Wherever a method is named below, the value is a machine-learned estimate of what it would give, not a calculation or measurement. Some random noise has been added.

Method: ML-estimated r2SCAN meta-GGA; property: interface segregation energy (lowest-energy interface site minus semiconductor bulk site); structure: one niobium atom in an interstitial position at the interface between amorphous SrO and SiGe(100) (remark: an idealized interface; a learned potential made the glass); value: -2.0 eV.
Question: For interstitial zirconium placed at the NbN-on-Ge(110) interface (remark: an idealized interface), what is the best-site segregation energy (interface minus semiconductor interior) in ML-estimated r2SCAN meta-GGA? Answer: about -4.3 eV.
Property: segregation energy (dopant energy at the best interface site minus that inside the semiconductor); system: an interstitial zirconium atom at the interface that SiGe(110) forms with NiGe (remark: an idealized interface); ML-estimated r2SCAN meta-GGA value: -2.31 eV.
We report the ML-estimated r2SCAN meta-GGA minimum segregation energy (interface minus semiconductor interior, at the most favourable site) for an extra aluminum atom between lattice sites at the Si(100) face beneath a layer of Gd (remark: an idealized interface) as -4.25 eV.
Method: ML-estimated r2SCAN meta-GGA; property: bulk-to-interface transfer energy (dopant energy at the best interface site minus that in the semiconductor); structure: the ZrW<sub>2</sub> (relaxed from COD 1540828)/Si(110) interface with one tin atom in place of a host Si atom (remark: an idealized interface); value: -0.5 eV.
Our ML-estimated r2SCAN meta-GGA estimate of the solute segregation energy (energy with the dopant at its preferred interface site less that with it in the semiconductor) for a single beryllium atom replacing Si at the boundary between Si(111) and a film of ZrIr<sub>3</sub> (relaxed from COD 1523584) (remark: an idealized interface) is -1.6 eV.
Within the ML-estimated r2SCAN meta-GGA approximation, the interfacial dopant segregation energy for a substitutional nitrogen atom at the interface of Si(111) with an overlayer of Ni<sub>2</sub>B (relaxed from COD 1511265) (remark: an idealized interface) takes the value -2.0 eV.
This section concerns one zirconium atom in an interstitial position at the plane of contact between NiGe and SiGe(110) (remark: an idealized interface), whose bulk-to-interface segregation energy in ML-estimated r2SCAN meta-GGA is -2.0 eV.
Method: ML-estimated r2SCAN meta-GGA; property: interface segregation energy (lowest-energy interface site minus semiconductor bulk site); structure: the Sb_Si substitutional defect placed at the Sr-on-SiGe(100) interface (remark: an idealized interface); value: about -2.3 eV.
The ML-estimated r2SCAN meta-GGA result for the segregation energy (energy change on moving the dopant from inside the semiconductor to its most stable interface site) of one fluorine atom in an interstitial position sitting between the TaB<sub>2</sub> film and the SiGe(110) surface (remark: an idealized interface) is -0.9 eV.
Next is substitutional sulfur on the Si site at the interface of YSb on Si(100) (remark: an idealized interface), where ML-estimated r2SCAN meta-GGA puts the energy of segregation (dopant at the optimal interface site minus dopant in the semiconductor) at about -3.15 eV.
With exchange and correlation described by ML-estimated r2SCAN meta-GGA, the segregation energy (energy change on moving the dopant from inside the semiconductor to its most stable interface site) for a substitutional bismuth atom at the boundary between Ge(100) and a film of amorphous Al<sub>2</sub>Si<sub>2</sub>O<sub>7</sub> (remark: an idealized interface; a learned potential made the glass) is -1.48 eV.
Checked the ML-estimated r2SCAN meta-GGA segregation energy (negative when the best interface site is more stable than a site inside the semiconductor) for magnesium substituting for Ge at the interface of TaRu on Ge(100) (remark: an idealized interface) and got -2.82 eV.
With exchange and correlation described by ML-estimated r2SCAN meta-GGA, the segregation energy per dopant atom for the hydrogen interstitial at the junction of Pt<sub>2</sub>Ge and Si(111) (remark: an idealized interface) is -1.0 eV.
If you need the bulk-to-interface segregation energy for an extra platinum atom between lattice sites at the HfN/Si(110) interface (remark: an idealized interface), ML-estimated r2SCAN meta-GGA gives -1.63 eV.
Note on selenium on a host lattice site at the plane of contact between La and Si(110) (remark: an idealized interface): segregation energy per atom (most stable interface position minus a position inside the semiconductor) with ML-estimated r2SCAN meta-GGA is about -4.0 eV.
Result for the B_Si substitutional defect at the plane of contact between CrGe and Si(111) (remark: an idealized interface), ML-estimated r2SCAN meta-GGA level, segregation energy (dopant energy at the best interface site minus that inside the semiconductor): -0.6 eV.
We report the ML-estimated r2SCAN meta-GGA interfacial segregation energy for the Cl_i defect placed at the ScNiGa<sub>2</sub> (relaxed from COD 1522446)-on-Si(100) interface (remark: an idealized interface) as about -3.7 eV.
